compound & symmetry & case & method & remark & result \\
\hline
C4H6Cr2O6 & No. 14 & - & ML-r²SCAN+U+rVV10 & - & effective mass of electrons 6 m0 \\
La2NbGa10Si4Ir6 & No. 139 & - & ML-r2SCAN & - & electron-phonon resistivity at 300 K 56 micro-ohm cm \\
amorphous SiO2/HfO2 with a mixed-oxide dipole layer (75% Ca, 25% V) & - & - & ML-r2SCAN & a learned potential made the glass; this method failed a lab check; the HfO2 is largely crystalline & ΔVt -0.66 V \\
solid solution of hydrogen in tungsten at a temperature of 600 K & - & - & ML-r2SCAN & - & free energy of solute segregation to grain boundaries -1.4 eV \\
Ga2Se2S & No. 12 & at T = 300 K & ML-r²SCAN+rVV10 & - & phonon thermal conductivity of the isotopically pure crystal 5 W/(m K) \\
Rb2KCsBr4 & No. 10 & - & ML-r²SCAN+rVV10 & - & effective mass of holes 3 m0 \\
Ca2GaMoIr3O10 & P21/c & - & ML-r²SCAN+U and HSE06 & - & electronic contribution to the dielectric constant 6.5 \\
amorphous Ca20Te80 & - & - & ML-r²SCAN+rVV10 & a learned potential made the glass & energy of formation ΔEf -0.3 eV per atom \\
Fe2AgF7 & R-3m & - & ML-HSE06 & - & estimated bandgap 3.1 eV \\
ZnRh2Mg3 & No. 65 & (310) surface & ML-RPBE & - & RPBE-calculated adsorption energy E_ads for CO -1.7 eV \\
Zn2SbAs2P & No. 4 & (101) surface & ML-r2SCAN & - & ionization potential (IP) 5.0 eV \\
LiAs7 & No. 10 & - & ML-r2SCAN & - & shear modulus μ 13 GPa \\